Surrogate-model predictions for possibly hypothetical materials (not first-principles results):

ML-r2SCAN run on CaCuIn2 (space group P4/mmm, No. 123) finished: v_F,rms = 9.7 ×10⁵ m/s
ML-r2SCAN run on ZrTiNi2Au2Ge2 (space group P-4m2, No. 115) finished: visible light transmission (VLT) through a 10 nm film = 21.1 %
ML-r2SCAN + spin-orbit coupling run on KAlBF5 (space group Pnma, No. 62) finished: E_g (r2SCAN+SOC) = 4.10 eV
ML-r2SCAN+rVV10 run on Fr2K14Zn7Cu8Ru (space group C2, No. 5) finished: optical reflectivity R at 633 nm = 58.2 %